Values estimated by a neural network for possibly hypothetical materials (not simulated directly).

According to ML-r2SCAN+rVV10, the (10-11) surface of BaMg2Sb2 (P-3m1) (from the bulk band edges) has an ionization potential of 3.86 eV. At the ML-DFT (r2SCAN) level, the (01-12) Ba<sub>3</sub>CdTa<sub>2</sub>O<sub>9</sub> surface (P-3m1, trigonal) (from the bulk band edges) shows an ionization potential of 5.84 eV. At the ML-r2SCAN+rVV10 level, the (102) Mg<sub>2</sub>BeZnSe<sub>4</sub> surface (I-42m, tetragonal) (from the bulk band edges) shows an ionization potential of 6.25 eV. At the ML-DFT (r2SCAN) level, the (-111) BaSi<sub>7</sub>N<sub>10</sub> surface (P1, triclinic) (from the bulk band edges) shows an ionization potential of 5.87 eV. At the ML-DFT (r2SCAN) level, the (110) surface of SrAl4Sb2O12 (I4/m) (from the bulk band edges) shows an ionization potential of 6.26 eV. At the ML-DFT (r2SCAN) level, the (120) ordered Li<sub>2</sub>Ge<sub>0.5</sub>Si<sub>0.5</sub>O<sub>3</sub> surface (Pmn2<sub>1</sub>, orthorhombic) (from the bulk band edges) shows an ionization potential of 6.63 eV. According to ML-DFT (r2SCAN), the (110) Na<sub>3</sub>CuTe<sub>2</sub> surface (Ibam, orthorhombic) (from the bulk band edges) has an ionization potential of 3.40 eV. At the ML-hybrid DFT (HSE06) level, the (100) NdSCl surface (P4/nmm, tetragonal) (from the bulk band edges) (remark: 4f levels left out) shows an ionization potential of 6.29 eV. According to ML-hybrid DFT (HSE06), the (100) GeN<sub>2</sub> surface (Pa-3, cubic) (from the bulk band edges) has an ionization potential of 6.09 eV. At the ML-r2SCAN+rVV10 level, the (11-20) surface of MgInPS (R3m) (from the bulk band edges) shows an ionization potential of 5.48 eV. According to ML-DFT (r2SCAN), the (20-1) surface of RbCr5S8 (C2/m) (from the bulk band edges) has an ionization potential of 4.23 eV. According to ML-r2SCAN+rVV10, the (101) GaK2LiP2 surface (Ibam) (from the bulk band edges) has an ionization potential of 3.67 eV.